ML estimates for known or invented materials (not simulated directly).

[ML-HSE] Mn₄Si₄Sn₃Mo₆O₃₂ (P2₁/c, No. 14): optical permittivity ε_opt = 4.0
[ML-r2SCAN+rVV10] a-Sc₂₆N₄₉H₂₅ (at.%, 2.522 g/cc) (remark: a learned potential made the glass): Young's modulus E = 174 GPa